Estimated by a model fitted to DFT

TiRe (110) (Pm-3m) on top of NdCd (110) (Pm-3m) by ML-r2SCAN+rVV10 -> work per unit area to separate the interface into two free surfaces 3.2 J m-2
CuScS₂ (11-20) (P3m1) on top of MoSe₂ (0001) (P6₃/mmc) by ML-r2SCAN+rVV10 -> work per unit area to separate the interface into two free surfaces 0.4 J m-2
YB₄ (100) (P4/mbm) on top of HoRh (111) (Pm-3m) by ML-r2SCAN+rVV10 -> work per unit area to separate the interface into two free surfaces 3.2 J m-2
LaRh₂ (110) (Fd-3m) on top of LaAlO₃ (10-14) (R-3c) by ML-r2SCAN+rVV10 (remark: this method failed a lab check: work of separation) -> work per unit area to separate the interface into two free surfaces 1.8 J m-2
Ti₂GaN (0001) (P6₃/mmc) on top of CuSe₂ (010) (Pnnm) by ML-r2SCAN+rVV10 -> work per unit area to separate the interface into two free surfaces 3.8 J m-2
P63/mmc Nb2AlC(0001) on Pm-3m ZrRh3(100) by ML-r2SCAN+rVV10 -> work per unit area to separate the interface into two free surfaces 5.9 J m-2
Fm-3m Co(100) on I-42m NiSi3P4(100) by ML-r2SCAN+rVV10 (remark: this method failed a lab check: work of separation) -> work per unit area to separate the interface into two free surfaces 3.4 J m-2
Ti₈C₅ (01-12) (R-3m) on top of KMgF₃ (100) (Pm-3m) by ML-r2SCAN+rVV10 (remark: this method failed a lab check: work of separation) -> work per unit area to separate the interface into two free surfaces 0.7 J m-2